- KSb3S6 (C2/c): ML-r2SCAN E_form -0.47 eV atom⁻¹
- Rh3PdB2 (Pm): ML-PBEsol E_form -0.34 eV atom⁻¹
- LiTaMo (Imma), (121) face: ML-r2SCAN work function Φ 3.66 eV
- Zn0.4375Cd0.5625Se/In0.3125Al0.625Ga0.0625As0.375Sb0.625 on In0.3125Ga0.6875Sb(001): ML-HSE06 + spin-orbit coupling (remark: this method failed a lab check) valence-band edge of Zn0.4375Cd0.5625Se above that of In0.3125Al0.625Ga0.0625As0.375Sb0.625 -0.88 eV
- Mn3Co2 (P4132), (211) face: ML-r2SCAN work function Φ 4.08 eV
- β-Ta2N(11-2-1)/tetragonal LaOF(101): ML-r2SCAN+rVV10 with HSE06 band edges (remark: this method failed a lab check) Schottky barrier height for electrons 2.44 eV
- BaTi2O5 (Pnma), (102) surface: ML-r2SCAN E_surf 0.85 J/m²
- CoAl(110) on Pb-ended PbTiO3(100) (tetragonal perovskite structure): ML-r2SCAN+rVV10 with HSE06 band edges Schottky barrier height for electrons 1.13 eV
- zirconium (P63/mmc), dilute O dopant: ML-r2SCAN enthalpy of solution from the pure element -3.61 eV
- Rh3BiSnS2 (Amm2): ML-r2SCAN incompressibility 113 GPa
- Zn2SnGeN4 (Pc), temperature: 300: ML-r2SCAN Tr(κ_L)/3 of the isotopically pure material at 300 K (BTE, r2SCAN functional) 48 W/m·K
- amorphous Ge18Se61Te21: ML-r2SCAN+rVV10 (remark: a learned potential made the glass) volumetric mass density 4.56 g/cm^3
- fcc Rh(111) on top of rhombohedral GeTe(11-20): ML-r2SCAN+rVV10 (remark: this method failed a lab check) ideal work of separation (W_sep) 2.72 J/m²
- TlAlSe3 (P21/c): ML-r2SCAN+rVV10 incompressibility 21.3 GPa
- ScZn2BiSb2Te2 (P4/nmm): ML-DD-r2SCANH with spin-orbit coupling predicted band gap E_g 0.26 eV
- AgLaZrS4 (Imma), (121) face, from the bulk band edges: ML-r2SCAN IP 5.45 eV
- R-3 SbI3(0001) on Pm-3m SrTiO3(100): ML-r2SCAN+rVV10 with HSE06 band edges valence-band edge of SbI3 above that of SrTiO3 0.41 eV
- α-FeSi2/4H-SiC(000-1) contact: ML-r2SCAN with HSE06 band edges (remark: this method failed a lab check) Schottky barrier height for electrons 1.08 eV
- tetragonal Ba2ZnN2(110)/cubic Rb2Te(110): ML-r2SCAN+rVV10 with HSE06 band edges valence-band edge of Ba2ZnN2 above that of Rb2Te 0.81 eV
- stack with a mixed oxide of radium (75%) and titanium (25%) between amorphous SiO2 and amorphous HfO2: ML-r2SCAN (remark: a learned potential made the glass; this method failed a lab check; the HfO2 is largely crystalline) Vth change -0.930 V
- crystalline Ta3CdN4/a-SiO2: ML-r2SCAN (remark: a learned potential made the glass; this method failed a lab check) WF_eff 4.32 eV
- Hf2Ti2Re7Mo7N28 (R-3m), neutral N vacancy, N-rich: ML-r2SCAN energy of formation 0.08 eV
- Au(111) on BAs(110) (zinc blende structure): ML-r2SCAN+rVV10 with HSE06 band edges Schottky barrier height for electrons 1.46 eV
- MnMoRhTe (F-43m), neutral Te vacancy, Te-rich: ML-r2SCAN energy of formation 1.52 eV